Estimates, from a fitted model

# ML-estimated bandgap [electron volts]; ML-estimated modulus of rigidity [GPa]; ML-estimated thermal conductivity [W m⁻¹ K⁻¹]
O3SbTl3 2.1 9.7 0.82
Br3La3O6W (P63/m) 3.6 39.8 1.38
InN6Na3O18 4.2 10.2 1.42
Cs3Fe0.25Al0.75Ge2O7 3.6 20.8 1.46
Tl1.96Zn0.9405Cd0.0495Sn0.28Si0.74Se4 1.7 13.1 0.412
Cu0.15Bi1.9Pb0.1Se3 0.63 17.9 0.66
CuGa2Te4 1.0 21.2 3.31
Sb2Se8SnSr3 0.9 18.4 0.450